a Fm-3m Al(100)/Fm-3m Rb$_{2}$TeCl$_{6}$(110) stack was studied in ML-r2SCAN+rVV10 (remark: this method failed a lab check), where its work of separation (WoS) equals 0.5 J m-2. WSi$_{4}$Cu (Pmmm) was studied in ML-r²SCAN, where its intraband plasma frequency equals 4.3 eV. a-Al-Sr-Zn-O (cation ratio Al:Sr:Zn = 38:36:26) was studied in ML-r²SCAN (remark: a learned potential made the glass), where its static dielectric constant equals 11. ordered Rb$_{1.5}$K$_{0.5}$Po(001) surface (P-4m2) was studied in ML-r²SCAN, where its surface energy equals 0.1 J m-2. Within ML-r2SCAN+rVV10, Ba6Ca2CS (P21/c) is found to have a ΔE$_{f}$ of -0.4 eV/atom. Within ML-r²SCAN, the Vac$_{Fe}$ (q = 0) defect in TaVFe (Cmcm) (Fe-rich) is found to have a ΔE$_{f}$ of 2.5 eV. CdS$_{1-x}$Se$_{x}$ (x = 0.5625)/In$_{0.6875}$Al$_{0.3125}$As$_{0.875}$Sb$_{0.125}$ on a (110) GaSb substrate was studied in ML-HSE06+SOC (remark: this method failed a lab check), where its valence-band offset (CdS$_{0.4375}$Se$_{0.5625}$ minus In$_{0.6875}$Al$_{0.3125}$As$_{0.875}$Sb$_{0.125}$) equals -1.1 eV. Au and Y on each other's sites in YAu3O3 (R-3c) (charge: 0) was studied in ML-r²SCAN, where its defect formation energy E$_{form}$ of a closely spaced antisite pair equals 3.1 eV.